# Learned estimates of DFT results for known or invented materials (not calculations)

R-3m LaCuO2(01-12) on I4/mmm Ba3In2O6(001) | ML-r2SCAN+rVV10 (remark: this method failed a lab check) | work of separation 0.94 J/m²
rhombohedral TlErS2(0001) on a cubic AlP(110) substrate | ML-r2SCAN+rVV10 (remark: this method failed a lab check) | work of separation 0.21 J/m²